According to ML-r²SCAN, Bi3NbO7 (space group P-1) has an elastic constant (C13) of 53 GPa.

According to ML-r²SCAN, SrCa4Ni9PRh7 (space group Pmm2) has an elastic constant (C13) of 91 GPa.

At the ML-r²SCAN level, CaLaPd₂ (space group P4/mmm) shows an elastic constant (C13) of 47 GPa.

At the ML-r²SCAN level, Co₃Cu₆Ni₂Pd₃ (space group R-3m) shows an elastic constant (C13) of 103 GPa.

According to ML-r²SCAN, Sc₆TiInPd₄Pt₂ (space group Pmm2) has an elastic constant (C13) of 92 GPa.

At the ML-r2SCAN+U level, SeSnO₄ (space group C2/m) shows an elastic constant (C13) of 31 GPa.

At the ML-r2SCAN+U level, Cs₁₁MnCr₂Cl₁₉ (space group Cmmm) shows an elastic constant (C13) of 12 GPa.

At the ML-r²SCAN level, Cu₅RuGa₄ (space group P4/mmm) shows an elastic constant (C13) of 135 GPa.